# Properties predicted by machine learning

At the ML-r²SCAN level, Tb3GaO6 (Cmc21) shows a static dielectric constant ε_0 of 13.4.

According to ML-r2SCAN+rVV10, double-layer Nb2BS2 (remark: this method failed a lab check) has an energy per unit area required to separate the layers of 0.378 J/m².

At the ML-r²SCAN level, Zr4Si7 (Fmm2) shows a ΔH_f of -0.65 eV atom⁻¹.

At the ML-r2SCAN+rVV10 level, Re(0001)/1L-InSe shows an unrelaxed work of adhesion of 2.33 J/m².

At the ML-r²SCAN level, PtHf on amorphous ZrO2 with 4.5 O/nm² between them (remark: a learned potential made the glass) shows an unrelaxed W_sep of 4.44 J/m².

At the ML-HSE level, the (02-21) facet of silver aluminum sulfide (R-3m) (from the bulk band edges) shows an E_vac − E_VBM of 6.61 eV.

According to ML-r2SCAN with HSE06 band edges, antisite phosphorus on the copper sublattice (PCu) in Cu2AgSnP7 (P21/m) (growth conditions giving the lowest defect formation energy) (remark: further charges may be stable) has a defect formation energy with E_F halfway between the VBM and CBM of 1.72 eV.

At the ML-r2SCAN+rVV10 level, Al(110)/1L-BiOCl shows an unrelaxed work of adhesion of 0.34 J/m².